Surrogate-model predictions

## CoSn(20-21)/SrCaSn(100) junction
estimated r²SCAN+rVV10 results
remark: this method failed a lab check: work of separation
ideal work of separation: 1.29 J m⁻²

## Fm-3m Cs2TeCl6(110) on Fm-3m GeTe(111)
estimated r²SCAN+rVV10 results
ideal work of separation: 0.25 J m⁻²